Approximate values from a learned model (not first-principles results)

crystal  space group  theory  ρλ figure of merit along the worst transport axis [×10⁻¹⁶ Ω m²]
Al2 Si6 W1  P-31m  ML-r2SCAN  33.9
Co1 Sc6 Zr1  P3m1  ML-r2SCAN  48.8
Ba2 Pd1 Rh3 Y4  P-4m2  ML-r2SCAN  31.8
Cu3 Ga1 Sr4  Pmm2  ML-r2SCAN  44.3